Compound  Space group  System  Method  Remark  Result
PbHf0.75Sn0.25O3/NaTa0.5Sb0.5O3 on La0.5Bi0.5ScO3(001)  -  -  an ML model of a dielectric-dependent hybrid+SOC  this method failed a lab check  valence band step from NaTa0.5Sb0.5O3 to PbHf0.75Sn0.25O3 1.10 eV
tetragonal NaPa(AsO4)2 (001) surface  I-4m2, no. 119  from the bulk band edges  ML-HSE06 hybrid DFT  -  IP 8.23 eV
rhombohedral Mg2VSbO6  R3, no. 146  -  ML-r2SCAN+U  -  shear modulus G 91 GPa
amorphous Ge0.9Ti0.1O1.22N0.52 on 4H-SiC  -  -  ML-r2SCAN with hybrid band edges  a learned potential made the glass; this method failed a lab check  conduction band step from 4H-SiC to Ge0.9Ti0.1O1.22N0.52 -0.03 eV
hexagonal Ru3Rh (20-21) surface  P63/mmc, no. 194  -  ML-r2SCAN meta-GGA  -  ΔE_N* (r2SCAN) -1.13 eV
amorphous Si42Ge41Zr17 oxynitride with 5% N  -  -  ML-r2SCAN+rVV10  a learned potential made the glass  mass density 3.37 g/cm³
amorphous Ga0.14Hf0.11Se0.75  -  -  ML-r2SCAN+rVV10  a learned potential made the glass  mass density 5.23 g/cm³
PtSn2(110) (Fm-3m)/InGaO3(10-12) (P63/mmc) interface  -  -  ML-r2SCAN+rVV10 with HSE06 band edges  this method failed a lab check  ΦBn -0.14 eV
monoclinic Y2SiO5  C2/c, no. 15  point defect Ni_Si, defect formation energy minimized over growth conditions  ML-r2SCAN with HSE06 band edges  further charges may be stable  ΔHf (EF = E_VBM + Eg/2) 1.12 eV
orthorhombic Na2GeO3  P212121, no. 19  point defect V_Na  ML-r2SCAN with HSE06 band edges  further charges may be stable  (0/-) level relative to the valence band maximum 1.67 eV
orthorhombic In2SnS4  Cmcm, no. 63  -  ML-G0W0 with spin-orbit coupling  -  predicted electronic band gap 0.81 eV
rhombohedral Sc3Pd4 (11-20) surface  R-3, no. 148  -  ML-r2SCAN meta-GGA  -  γ_surf 1.38 J/m2